Learned estimates of DFT results for real and hypothetical materials (not simulated directly):

We ran ML-r2SCAN+rVV10 on the LaOBr(001) (matlockite type)/Cd(0001) interface (remark: this method failed a lab check) and found that its separation work is 0.27 J/m^2.
We ran ML-r2SCAN+rVV10 on the PbF2(111) (fluorite type)/Re(0001) interface (remark: this method failed a lab check) and found that its separation work is 0.89 J/m^2.
When Cr(110) on MoN(0001) (δ-MoN structure) is calculated with ML-r2SCAN+rVV10 (remark: this method failed a lab check), the separation work is 4.65 J/m^2.
We ran ML-r2SCAN+rVV10 on the CoSi2(111) (fluorite type)/In(101) interface (remark: this method failed a lab check) and found that its separation work is 1.81 J/m^2.
When the Al-ended AlB2(0001) (aluminium diboride type)/Ag(111) interface is calculated with ML-r2SCAN+rVV10 (remark: this method failed a lab check), the separation work is 2.17 J/m^2.
When the Y2SiO5(001) (X2 oxyorthosilicate type)/Cu3Au(111) interface is calculated with ML-r2SCAN+rVV10 (remark: this method failed a lab check), the separation work is 0.91 J/m^2.
We ran ML-r2SCAN+rVV10 on Zr(0001) on LiYF4(101) (scheelite structure) (remark: this method failed a lab check) and found that its separation work is 0.92 J/m^2.
When Na(110) on TiO2(110) (brookite structure) is calculated with ML-r2SCAN+rVV10 (remark: this method failed a lab check), the separation work is 1.36 J/m^2.